Estimates, from a fitted model

For each compound: ML-estimated band gap [eV]; ML-estimated incompressibility [gigapascals]; ML-estimated melting point [kelvins]
Cs4BiSe7Sb3, 1.0, 17.9, 923
Hf6InGa3N12, 2.4, 199, 2048
S0.04Sr0.46TaO3, 3.7, 150, 2146
Cs4Bi2Cd0.99Hg0.01Cl12, 3.2, 19.2, 901
Sm2O2RuN2, 0.9, 173, 1818
Ge(SO3)2, 5.8, 20.5, 638
PbTmNaS3, 2.1, 45.6, 1389
Al0.21In0.79P, 1.9, 74, 1348
Pb2.4Ba0.6P2S8, 2.5, 29.9, 1076
tetragonal Cu1.85Zn0.66Cd0.44Sn0.9Ge0.1S4.1 (#82), 1.4, 70, 1218
LiBaBiO3, 3.0, 47.5, 1238
Ag2H3C3N3O4, 4.0, 20.6, 486
In2Se2.94S0.06, 1.7, 32.4, 1142
K0.11H0.15Mo0.06Mn0.94O2.05, 1.4, 96, 1420
Zn0.7Mn0.3O, 3.0, 135, 1827
Nd3Mg0.5SiS2.1Te4.9, 1.4, 47.1, 1411